Machine-learning estimates for possibly hypothetical materials (not simulated directly):

We ran ML-r2SCAN+rVV10 shifted to the HSE06 gap on RhLi2TlBr6 in R-3 and found that its refractive index at 589 nm is 2.28.

We ran ML-r2SCAN+rVV10 shifted to the HSE06 gap on O14H10N4 in P-1 and found that its refractive index at 589 nm is 1.63.

When RbGeON in Pca21 is calculated with ML-r2SCAN shifted to the HSE06 gap, the refractive index at 589 nm is 1.86.

When C4H4CdN4O6 in P21/c is calculated with ML-r2SCAN shifted to the HSE06 gap, the refractive index at 589 nm is 1.79.

We ran ML-r2SCAN shifted to the HSE06 gap on Sc4HfSe8 in P1 and found that its refractive index at 589 nm is 3.53.

When PaCsO3 in Pm-3m is calculated with ML-r2SCAN shifted to the HSE06 gap+SOC, the refractive index at 589 nm is 2.05.

We ran ML-r2SCAN+rVV10 shifted to the HSE06 gap on Cu(CO)(HCrO4) in P21/c and found that its refractive index at 589 nm is 2.17.

When Tl2KAm3O12 in R-3m is calculated with ML-r2SCAN shifted to the HSE06 gap, the refractive index at 589 nm is 2.77.

When Sr2NI in R-3m is calculated with ML-r2SCAN shifted to the HSE06 gap, the refractive index at 589 nm is 2.34.

When MoMg3Y6La2O18 in P-1 is calculated with ML-r2SCAN shifted to the HSE06 gap, the refractive index at 589 nm is 2.08.

We ran ML-r2SCAN+rVV10 shifted to the HSE06 gap on ZrNp2In2S6 in C2/m and found that its refractive index at 589 nm is 3.14.

We ran ML-r2SCAN shifted to the HSE06 gap on AlGa3S6 in P21/m and found that its refractive index at 589 nm is 2.51.

We ran ML-r2SCAN shifted to the HSE06 gap on CuK6B4O10 in P-1 and found that its refractive index at 589 nm is 1.58.

We ran ML-r2SCAN+rVV10 shifted to the HSE06 gap on MnSiO3 in P-31m and found that its refractive index at 589 nm is 1.81.

When TcMnF6 in C2/m is calculated with ML-r2SCAN+rVV10 shifted to the HSE06 gap, the refractive index at 589 nm is 1.64.

When CeK2S3 in C2/m is calculated with ML-r2SCAN shifted to the HSE06 gap, the refractive index at 589 nm is 2.54.